FrCeCuAu3Se6 (C2/c, No. 15) (T = 300 K) was studied in ML-r2SCAN+rVV10, where its constant-volume volumetric heat capacity ρc_v equals 1.42 MJ/(m³ K).

Within ML-r2SCAN+U, TlNi(HCO2)3 (P6322, No. 182) is found to have a magnon bandwidth W of 4.5 meV.

BaNb2B2 (I4/mmm, No. 139) was studied in ML-DFT (r2SCAN), where its real part of the dielectric function at 633 nm equals 5.2.

Within ML-hybrid DFT (HSE06), Tl2Sb2SeS3 (P-1, No. 2) is found to have a Δn of 0.430.

Within ML-DFT (r2SCAN), Mo2NbIr (Fm-3m, No. 225) is found to have a volume-specific absorption cross-section σ_abs/V of a small sphere in H₂O (400–700 nm) of 8.17 μm²/μm³.

Within ML-DFT (r2SCAN), Pt2CuB (C2/m, No. 12) is found to have an interband ε2 at 1 eV of 29.2.

NbW3Ga2C2 (P3m1, No. 156) was studied in ML-DFT (r2SCAN), where its resistivity × MFP along the best axis equals 8.3 ×10⁻¹⁶ Ω m².

Within ML-r2SCAN+U shifted to the HSE06 gap, CsLuZnO3 (Cmcm) is found to have a refractive index for 589 nm light polarised parallel to the c-axis of 1.89.